Surrogate-model predictions.

| compound | space group | case | functional | remark | result |
|---|---|---|---|---|---|
| PrSiP3 | Pna21 | yttrium on the praseodymium site, in the growth that favours it most | ML-r²SCAN with HSE06 band edges | further charges may be stable | midgap formation energy 0.15 eV |
| Sc3Si4Al | I4/mmm | - | ML-r2SCAN | - | estimated band-gap energy 0.00 eV |
| amorphous tellurium germanium aluminum oxide (Te0.51Ge0.45Al0.04O1.98) | - | - | ML-r²SCAN+rVV10 | a learned potential made the glass | energy of formation from the elements -1.43 eV atom⁻¹ |
| CsSrSe3 | P-1 | Sb on Se's site | ML-r²SCAN+rVV10 with HSE06 band edges | further charges may be stable | trap level Et − Ev (+/0) 0.66 eV |
| amorphous zinc tin hafnium tungsten oxide (Zn0.49Sn0.19Hf0.17W0.15O1.66) | - | - | ML-r²SCAN+rVV10 | a learned potential made the glass | energy of formation from the elements -2.17 eV atom⁻¹ |
| TlGa7Sc8(BO3)16 | R-3 | - | ML-r²SCANh | - | enthalpy of formation -2.81 eV atom⁻¹ |
| Ba5LaIn6 | Immm | (114) surface | ML-r2SCAN | - | electron work function 2.76 eV |
| Ir4Al13 | C2/m | (100) surface | ML-r2SCAN | - | electron work function 4.19 eV |
| ZrTe2 bilayer | - | - | ML-r²SCAN+rVV10 | this method failed a lab check | work of separation W_sep 0.323 J m⁻² |
| Ba2Pd6AlP | R-3m | - | ML-r²SCAN, quasi-harmonic to first order | - | mean linear thermal expansion coefficient at 300 K from r2SCAN 11.8 ×10⁻⁶ K⁻¹ |
| Ca9Cu8Bi3Au4 | R-3m | - | ML-r2SCAN | - | Drude plasma energy ħΩ_p 2.58 eV |
| a-La-Hf-O (cation ratio La:Hf = 94:6) | - | - | ML-r2SCAN | a learned potential made the glass | static dielectric constant 26.6 |